Surrogate-model predictions for materials that may not exist:

When LaY3As6P2O26 (space group P1) is calculated with ML-PBEsol+U, the ε$_{inf}$ is 3.02. When Sr6Al7O16F (space group I-42d) is calculated with ML-r2SCAN and HSE06, the ε$_{inf}$ is 2.60. When Sr$_{3}$Te$_{2}$O$_{9}$ (space group #194) is calculated with ML-r2SCAN meta-GGA, the ε$_{inf}$ is 3.37. We ran ML-r2SCAN and r2SCAN+rVV10 on CaMg2Sb2 (space group P-3m1) and found that its ε$_{inf}$ is 9.0. When TiPN$_{3}$ (space group #15) is calculated with ML-HSE06 hybrid DFT, the ε$_{inf}$ is 8.1. When TaOCl3 (space group P63/m) is calculated with ML-r2SCAN and r2SCAN+rVV10, the ε$_{inf}$ is 3.63. We ran ML-HSE06 hybrid DFT on Cd$_{2}$GeSiAs$_{4}$ (space group #82) and found that its ε$_{inf}$ is 11.5. We ran ML-HSE06 hybrid DFT on Ca$_{2}$RhBiO$_{6}$ (space group #148) and found that its ε$_{inf}$ is 8.3. When LiInF$_{4}$ (space group #88) is calculated with ML-r2SCAN meta-GGA, the ε$_{inf}$ is 2.34. When Li$_{2}$Ta$_{2}$VSO$_{7}$ (space group #14) is calculated with ML-r2SCAN meta-GGA, the high-frequency dielectric constant ε$_{∞}$ (r2SCAN) is 5.07. When Na$_{4}$FeAl$_{3}$O$_{8}$ (space group #1) is calculated with ML-HSE06, on the structure from r2SCAN+U, the ε$_{inf}$ is 2.59. We ran ML-r2SCAN meta-GGA on P$_{3}$NO$_{2}$F$_{16}$ (space group #15) and found that its high-frequency dielectric constant ε$_{∞}$ (r2SCAN) is 1.89.